Predictions of a model fitted to DFT for real and hypothetical materials (not calculations).

c-BN(110) with a Cr$_{3}$Ga overlayer / ML-r2SCAN / areal energy density of the interface 4.1 J/m^2
c-BN(001) with a Hf$_{3}$Rh$_{5}$ overlayer / ML-r2SCAN / areal energy density of the interface 3.7 J/m^2
silicon(111) with a ScPt$_{3}$ overlayer / ML-r2SCAN / areal energy density of the interface -0.1 J/m^2
La2Sn5 on GaP(001) / ML-r2SCAN / areal energy density of the interface 0.2 J/m^2
diamond(110) with a ZrIr$_{2}$ overlayer / ML-r2SCAN / areal energy density of the interface 4.2 J/m^2
VH2 on ZnSe(001) / ML-r2SCAN / areal energy density of the interface 1.0 J/m^2
cadmium telluride (001) with a sodium overlayer / ML-r2SCAN / areal energy density of the interface -2.6 J/m^2
InAlAs$_{2}$(001) with a zirconium trialuminide overlayer / ML-r2SCAN / areal energy density of the interface 0.8 J/m^2
VRh on diamond(111) / ML-r2SCAN / areal energy density of the interface 3.1 J/m^2
cadmium telluride (001) with a dirhodium phosphide overlayer / ML-r2SCAN / areal energy density of the interface 1.0 J/m^2
aluminum antimonide (110) with a TiAl$_{2}$ overlayer / ML-r2SCAN / areal energy density of the interface 1.2 J/m^2
β-Ga$_{2}$O$_{3}$($\bar{2}$01) with a niobium-tin overlayer / ML-r2SCAN / areal energy density of the interface -0.7 J/m^2
cadmium telluride (001) with a divanadium hydride overlayer / ML-r2SCAN / areal energy density of the interface 1.0 J/m^2
3C-SiC(110) with a PdZn overlayer / ML-r2SCAN / areal energy density of the interface 2.2 J/m^2
aluminum phosphide (001) with a Hf$_{2}$Au overlayer / ML-r2SCAN / areal energy density of the interface 0.6 J/m^2
diamond(111) with a trimolybdenum silicide overlayer / ML-r2SCAN / areal energy density of the interface 3.7 J/m^2
cadmium sulfide (000$\bar{1}$) with a HfCo$_{2}$ overlayer / ML-r2SCAN / areal energy density of the interface 0.0 J/m^2
silicon(111) with a ScZn overlayer, with Sr segregated at the interface / ML-r2SCAN / areal energy density of the interface 0.1 J/m^2
Ti3Rh5 on InAlP2(110) / ML-r2SCAN / areal energy density of the interface 0.5 J/m^2
InGaP$_{2}$(110) with a Pt$_{3}$Te$_{4}$ overlayer / ML-r2SCAN / areal energy density of the interface 0.5 J/m^2
aluminum nitride (000$\bar{1}$) with a Pd$_{3}$P overlayer / ML-r2SCAN / areal energy density of the interface 1.9 J/m^2
O-terminated diamond(001) with a hafnium diboride overlayer / ML-r2SCAN / areal energy density of the interface -3.6 J/m^2
cadmium selenide (0001) with a Sc$_{5}$Si$_{3}$ overlayer / ML-r2SCAN / areal energy density of the interface -1.2 J/m^2
6H-SiC(0001) with an erbium antimonide overlayer / ML-r2SCAN / areal energy density of the interface 1.8 J/m^2
Sm on AlAs(110) / ML-r2SCAN / areal energy density of the interface -2.2 J/m^2
silicon(111) with a VIr$_{3}$ overlayer / ML-r2SCAN / areal energy density of the interface -0.2 J/m^2
c-BN(001) with a LaPd$_{3}$ overlayer / ML-r2SCAN / areal energy density of the interface 3.7 J/m^2
silicon(110) with a Nb$_{3}$In overlayer / ML-r2SCAN / areal energy density of the interface 0.1 J/m^2
InGaP$_{2}$(001) with a ScIn$_{3}$ overlayer / ML-r2SCAN / areal energy density of the interface 0.2 J/m^2
CdZnTe$_{2}$(001) with a Zr$_{2}$Pd overlayer / ML-r2SCAN / areal energy density of the interface 0.1 J/m^2
cadmium selenide (000$\bar{1}$) with a nickel arsenide overlayer / ML-r2SCAN / areal energy density of the interface 0.8 J/m^2
3C-SiC(001) with a TaIr overlayer / ML-r2SCAN / areal energy density of the interface 1.7 J/m^2